Estimates for ideal, clean interfaces

a film of Fm-3m Pd(110) on R-3m CuCrO2(1-102) was studied in ML-estimated r2SCAN+rVV10 (remark: this method failed a lab check: work of separation), where its separation work equals 1.85 J/m^2.
a film of Fm-3m VN(100) on I4/mcm W2B(001) was studied in ML-estimated r2SCAN+rVV10, where its separation work equals 4.1 J/m^2.
Within ML-estimated r2SCAN+rVV10, a film of C2/m Ga4GeO8(20-1) on F-43m AlSb(111)A is found to have a separation work of 1.29 J/m^2.
a film of P-6m2 MoP(10-10) on R-3m Bi3Se4(0001) was studied in ML-estimated r2SCAN+rVV10, where its separation work equals 0.69 J/m^2.
Within ML-estimated r2SCAN+rVV10, a film of P-3m1 Ti2O(0001) on P2/c YTaO4(001) (remark: this method failed a lab check: work of separation) is found to have a separation work of 2.86 J/m^2.
a film of R-3 NiTiO3(0001) on R-3m Sb2Te3(0001) was studied in ML-estimated r2SCAN+rVV10, where its separation work equals 0.65 J/m^2.
Within ML-estimated r2SCAN+rVV10, a film of I41md TaP(101) on I-4 Ni3P(100) is found to have a separation work of 3.39 J/m^2.
a film of Im-3m Li(110) on Fm-3m VN(100) was studied in ML-estimated r2SCAN+rVV10, where its separation work equals 1.86 J/m^2.